Output of a DFT surrogate for known or invented materials:

Formula & Symmetry & Case & Method & Remark & Result \\
\hline
Fm-3m PbSe(110) on Ia-3d Y3Al5O12(110) & - & - & ML-r²SCAN+rVV10 & this method failed a lab check & work of separation W$_{sep}$ 1.2 J m⁻² \\
cesium neodymium telluride CsNdTe$_{2}$ & P-62m, #189 & - & ML-r²SCAN & without LO-TO splitting & top zone-centre optical mode 145 cm-1 \\
amorphous Hf$_{24}$Sb$_{34}$Te$_{42}$ & - & - & ML-r²SCAN+rVV10 & a learned potential made the glass & elastic modulus (E) 35 GPa \\
calcium indium oxide CaIn$_{2}$O$_{4}$ & P2$_{1}$/m, #11 & V$_\text{O}$ migration, ion charge: -2, path: the easiest & ML-HSE06 on a learned potential's paths & - & diffusion barrier 0.8 eV \\
CaY$_{4}$ReIr$_{2}$ScH$_{24}$ & P3m1, #156 & (11-20) facet & ML-r²SCAN & - & ionisation energy 4.3 eV \\
Zr$_{2}$Si/CdSe(000-1) contact & - & - & ML-r²SCAN with HSE06 band edges & this method failed a lab check & E$_{c}$ − E$_{F}$ at the interface 0.1 eV \\
Ba3TeO4Br2 & Amm2 & - & ML-r²SCAN+rVV10 & - & heat of formation -2.5 eV per atom \\
CaCo2Ge2 & I4/mmm & - & ML-r²SCAN & - & mean linear CTE at 300 K 12 ppm/K \\
amorphous As$_{21}$Sb$_{21}$Se$_{45}$Si$_{13}$ & - & - & ML-r²SCAN+D3 & a learned potential made the glass & predicted band gap (tail states excluded) 1.6 eV \\
rhombohedral KYS$_{2}$(0001) deposited on trigonal MgAl$_{2}$C$_{2}$(0001) & - & - & ML-r²SCAN+rVV10 with HSE06 band edges & - & valence band offset of KYS$_{2}$ with respect to MgAl$_{2}$C$_{2}$ 1.5 eV \\
amorphous Sb26Si5Se69 & - & - & ML-r²SCAN+D3 & a learned potential made the glass & predicted band gap (tail states excluded) 1.2 eV \\
lithium indium copper silicide LiIn$_{3}$Cu$_{14}$Si$_{2}$ & Fm-3m, #225 & - & ML-r²SCAN, quasi-harmonic to first order & - & α$_{V}$/3 at 300 K (r2SCAN) 18 ppm/K \\
CaNi$_{2}$GeP & I4mm, #107 & - & ML-r²SCAN & - & Drude plasma frequency 4.7 eV \\
Sr$_{3}$NpFe$_{2}$Cu$_{2}$Pb$_{4}$ & Pma2, #28 & (021) facet & ML-r²SCAN & - & work function φ 3.3 eV \\
TiAl$_{2}$/ZnO(0001) contact & - & - & ML-r²SCAN & - & interface energy E$_{int}$ -3.2 J m⁻² \\
Mn$_{3}$(SeO$_{3}$)$_{3}$·H$_{2}$O & P-1, #2 & - & ML-r²SCAN+U & - & bulk modulus B$_{0}$ 39 GPa \\